Machine-learning estimates for possibly hypothetical materials (not simulated directly).

We ran ML-DFT (r2SCAN) on O3Pt2Cu in P4/mmm and found that its stiffness coefficient c44 is 19.9 GPa. We ran ML-DFT (r2SCAN) on SnZr8Ba7P8 in P4/nmm and found that its stiffness coefficient c44 is 11.4 GPa. We ran ML-DFT (r2SCAN) on Zn3RhBa3 in Cmcm and found that its stiffness coefficient c44 is 9.8 GPa. We ran ML-r2SCAN+rVV10 on TcH9C5N6O6 in I4_1/a and found that its stiffness coefficient c44 is 8.2 GPa. When Ba13In8Ga4Bi8B9 in F222 is calculated with ML-r2SCAN+rVV10, the stiffness coefficient c44 is 19.5 GPa. We ran ML-r2SCAN+rVV10 on HfLi2As2 in P-3m1 and found that its stiffness coefficient c44 is 47.5 GPa. When Mo3TaTi2 in Cmmm is calculated with ML-DFT (r2SCAN), the stiffness coefficient c44 is 27.5 GPa. When CoGd2Si2 in C2/m is calculated with ML-DFT (r2SCAN), the stiffness coefficient c44 is 72.4 GPa. When AuAgSc3 in Cmcm is calculated with ML-DFT (r2SCAN), the stiffness coefficient c44 is 45.3 GPa. When La3Ir2Ga2N3 in Cm is calculated with ML-DFT (r2SCAN), the stiffness coefficient c44 is 64.0 GPa. When TlZr4PN8 in I-4m2 is calculated with ML-DFT (r2SCAN), the stiffness coefficient c44 is 94.6 GPa. When Mn4AgLa in P6/mmm is calculated with ML-DFT (r2SCAN), the stiffness coefficient c44 is 36.4 GPa. When W2Ru10IrAl in Imm2 is calculated with ML-DFT (r2SCAN), the stiffness coefficient c44 is 181.4 GPa. We ran ML-r2SCAN+rVV10 on Ba10P5Ru2PtAu2 in P-6m2 and found that its stiffness coefficient c44 is 15.5 GPa. When Au2Pt2Ca7 in Imm2 is calculated with ML-DFT (r2SCAN), the stiffness coefficient c44 is 17.1 GPa. When Bi2Sr6AsP in P2_1/c is calculated with ML-r2SCAN+rVV10 and r2SCAN, the stiffness coefficient c44 is 19.4 GPa. When Cr4SiS8 in R-3 is calculated with ML-DFT (r2SCAN), the stiffness coefficient c44 is 50.6 GPa. We ran ML-DFT (r2SCAN) on Mn3Nb2Li3 in Immm and found that its stiffness coefficient c44 is 43.6 GPa. When Ga3Cu2La in P6/mmm is calculated with ML-DFT (r2SCAN), the stiffness coefficient c44 is 61.2 GPa. We ran ML-DFT (r2SCAN) on ScSeF in Fm-3m and found that its stiffness coefficient c44 is 32.7 GPa. When Ba2CuTeAs3Pd8Au in P1 is calculated with ML-DFT (r2SCAN), the stiffness coefficient c44 is 24.9 GPa. We ran ML-DFT (r2SCAN) on Sn6InSr2 in P-3m1 and found that its stiffness coefficient c44 is 14.7 GPa. We ran ML-DFT (r2SCAN) on Co2BaGe2 in Cmce and found that its stiffness coefficient c44 is 36.7 GPa. We ran ML-DFT (r2SCAN) on CoRh2Ca2 in Immm and found that its stiffness coefficient c44 is 22.5 GPa. When LaIrRhSi2 in I-4m2 is calculated with ML-DFT (r2SCAN), the stiffness coefficient c44 is 103.5 GPa. When Au3Ge2Ga2 in C2/m is calculated with ML-DFT (r2SCAN), the stiffness coefficient c44 is 22.9 GPa. We ran ML-DFT (r2SCAN) on Pd3Ir3Sc5Zr3 in R3m and found that its stiffness coefficient c44 is 41.2 GPa. When Cr3Mn2O8 in C2/m is calculated with ML-r2SCAN+U, the stiffness coefficient c44 is 78.4 GPa. When Bi4Cu6Fe3GdO21 in C2 is calculated with ML-r2SCAN+U, the stiffness coefficient c44 is 72.8 GPa. When Gd3NdS6 in P2_1/m is calculated with ML-DFT (r2SCAN), the stiffness coefficient c44 is 38.0 GPa. When Rh2MgGe2 in C2/m is calculated with ML-DFT (r2SCAN), the stiffness coefficient c44 is 53.0 GPa. When Zr2CuAl3 in R-3m is calculated with ML-DFT (r2SCAN), the stiffness coefficient c44 is 90.8 GPa.